Surrogate-model predictions for known or invented materials (not calculations):

With ML-r²SCAN+rVV10, we obtain for Rb2KSmCl6 (Fm-3m, No. 225) a longitudinal sound speed of 3.41 km/s. Calculations on CoSnZn2 (P4/mmm, No. 123) with ML-r2SCAN meta-GGA yield a longitudinal sound speed of 4.33 km/s.